Estimates for ideal, clean interfaces

{"compound": "BaAg₂(011) on a NbTe₄(100) substrate", "method": "ML-r²SCAN+rVV10", "work of separation [J/m²]": 1.15}
{"compound": "P42/mnm CrO2(100) on F-43m InAs(110)", "method": "ML-r²SCAN+rVV10", "remark": "this method failed a lab check: work of separation", "work of separation [J/m²]": 1.25}
{"compound": "TaB₂(101̄2) on a ZnGeN₂(100) substrate", "method": "ML-r²SCAN+rVV10", "remark": "this method failed a lab check: work of separation", "work of separation [J/m²]": 2.51}
{"compound": "NbAu₂(101̄1) on a Ca(110) substrate", "method": "ML-r²SCAN+rVV10", "work of separation [J/m²]": 2.53}
{"compound": "NbRh₃(110) on a Pd(111) substrate", "method": "ML-r²SCAN+rVV10", "work of separation [J/m²]": 4.36}
{"compound": "Mg₂GeO₄(110) on a Cu₃TaTe₄(110) substrate", "method": "ML-r²SCAN+rVV10", "work of separation [J/m²]": 1.02}
{"compound": "Pm-3m NbIr3(100) on P-31m PbSb2O6(10-12)", "method": "ML-r²SCAN+rVV10", "remark": "this method failed a lab check: work of separation", "work of separation [J/m²]": 3.24}
{"compound": "hexagonal Co(0001) on a Na₃As(101̄0) substrate", "method": "ML-r²SCAN+rVV10", "remark": "this method failed a lab check: work of separation", "work of separation [J/m²]": 1.09}
{"compound": "Pd(111)/MoC(101̄1)", "method": "ML-r²SCAN+rVV10", "remark": "this method has passed no lab check, and failed one on pairs that react", "work of separation [J/m²]": 4.09}
{"compound": "ScB₁₂(110) on a HoMg(110) substrate", "method": "ML-r²SCAN+rVV10", "work of separation [J/m²]": 3.9}
{"compound": "tetragonal MoO₂(100) on a HfIr₃(111) substrate", "method": "ML-r²SCAN+rVV10", "work of separation [J/m²]": 2.86}
{"compound": "CuZn(110)/V-terminated SrVO₃(001)", "method": "ML-r²SCAN+rVV10", "remark": "this method has passed no lab check, and failed one on pairs that react", "work of separation [J/m²]": 1.12}